Estimates for ideal, clean interfaces

According to ML-estimated r2SCAN+rVV10, P-3m1 SiTe2(01-11) on I4mm BaSrTi2O6(110) [perovskite (100)] (remark: this method failed a lab check: work of separation) has a work of separation (WoS) of 0.5 J/m2.

At the ML-estimated r2SCAN+rVV10 level, Im-3m Fe(110) on P42/mnm TaO2(100) shows a work of separation (WoS) of 2.4 J/m2.